Values estimated by a neural network.

crystal	symmetry	case	functional	remark	result
Mg₄GaBiBO₉	Pbcn, No. 60	-	ML-r2SCAN	-	static dielectric constant κ 12.5
VNi₇	Fm3̄m, No. 225	-	ML-PBEsol	-	ρ(300 K) 16.1 μΩ cm
Ge₀.₉₆₈₇₅Si₀.₀₃₁₂₅/Si₀.₈₁₂₅Ge₀.₁₅₆₂₅Sn₀.₀₃₁₂₅ heterojunction, strained to GaAs (001)	-	-	ML-HSE06 with spin–orbit coupling	this method failed a lab check	valence band offset ΔE_v (positive if lower in the second layer) 0.46 eV
Be4GeSe6	Cc	neutral Se vacancy, Se-rich	ML-r²SCAN+rVV10	-	formation energy E_f 2.18 eV
LaCa₃Cu	P2₁/m, No. 11	-	ML-r2SCAN	-	unscreened plasma frequency 1.79 eV
Mg₂RhO₃	P3̄m1, No. 164	(101̄2) surface plane	ML-r2SCAN	-	IP 3.37 eV
a-Sb₄₈S₄₄As₈	-	-	ML-r²SCAN+rVV10	a learned potential made the glass	energy of formation ΔE_f -0.09 eV atom⁻¹
SrLa₃NiCoO₈	Pm, No. 6	-	ML-HSE06	-	estimated bandgap energy 2.31 eV
ordered Zn₀.₂₅Cd₀.₇₅I₂	P6₃mc, No. 186	-	ML-HSE06+D3	-	E_form -0.65 eV atom⁻¹
Ir3Ni on amorphous SiO2	-	-	ML-r2SCAN	a learned potential made the glass	unrelaxed W_ad 0.64 J m-2
amorphous Al33Si30Ba28Mo9 oxynitride with 34% N	-	-	ML-r2SCAN	a learned potential made the glass	ε_s 11.1
Pr₂O₃(0001) [P3̄m1] deposited on AlAs(111)A [F4̄3m]	-	-	ML-r²SCAN+rVV10 with HSE06 band edges	4f levels left out	valence band offset ΔE_v (positive if lower in the substrate) -2.88 eV
ordered Hf₀.₅Zr₂Ti₀.₅Si₂	P4/m, No. 83	-	ML-HSE06	-	estimated bandgap energy 0.00 eV
AgCuHgGaS₄	I4̄, No. 82	-	ML-r2SCAN	-	unscreened plasma frequency 2.19 eV
Hf3Si2 on α-Ga2O3(0001)	-	-	ML-r2SCAN	-	interfacial energy -3.51 J m-2
Ca₃RhPd	Fmmm, No. 69	-	ML-PBEsol	-	ρ(300 K) 15.0 μΩ cm
Si₂₇As₄	I4̄3m, No. 217	(110) surface plane	an ML model of the study of adsorption in HSE06 (starting from r²SCAN+rVV10's structures)	-	E_ads(C) from HSE06 2.60 eV
MgSi₈C₈	P6̄m2, No. 187	temperature: 300	ML-r2SCAN	-	isotope-pure κ_ph at T = 300 K, averaged over directions (BTE, r2SCAN) 115 W/(m·K)
Sr₃Be₂O₅	Cmc2₁, No. 36	-	ML-r2SCAN	-	E_form -2.94 eV atom⁻¹
Ag16Zn8GeP7S32	Imma	-	ML-r²SCANh	-	E_form -0.41 eV atom⁻¹
Nb₂CS₂/WSSe monolayer (S side down)	-	-	ML-r²SCAN+rVV10 with HSE06 band edges	this method failed a lab check	electron injection barrier 1.51 eV
As2Te3	C2/m	N on As's site	ML-DD-RSH-CAM	further charges may be stable	trap level E_t − E_v (−1/0) 0.39 eV
LuZn₃Hf₃Cl₂₁	C2/c, No. 15	-	ML-PBE0	without LO-TO splitting	maximum zone-center phonon frequency (no LO-TO splitting) 374 cm⁻¹
Ni₂Nb₂O₇	P3, No. 143	-	ML-r²SCAN+U	-	shear modulus μ 68 GPa
ScCrO₄	Cmmm, No. 65	-	ML-r²SCAN+U	-	E_form -2.58 eV atom⁻¹
Rb₂Be₃S₄	Ibam, No. 72	-	ML-GW (G₀W₀@r²SCAN)	-	estimated bandgap energy 5.44 eV
Au(001) on MgSiN2(010) (β-NaFeO2 structure)	-	-	ML-r²SCAN+rVV10 with HSE06 band edges	-	electron injection barrier 3.33 eV
TiS₂/MoTe₂ monolayer	-	-	ML-r²SCAN+rVV10 with HSE06 band edges	this method failed a lab check	electron injection barrier 1.42 eV
Mg₄MnAl₂Cd₂	P4/mmm, No. 123	-	ML-PBEsol	-	ρ(300 K) 14.1 μΩ cm
Pnma PtGe(001) on C2/c ZnSiO3(110)	-	-	ML-r²SCAN+rVV10 with HSE06 band edges	this method failed a lab check	electron injection barrier 1.83 eV
Sc2Se3	Fddd	(010) surface	an ML model of the study of adsorption in HSE06 (starting from r²SCAN+rVV10's structures)	-	E_ads(S) from HSE06 0.09 eV
barium trimolybdate	P3₁, No. 144	-	ML-r²SCAN+U	-	incompressibility 57 GPa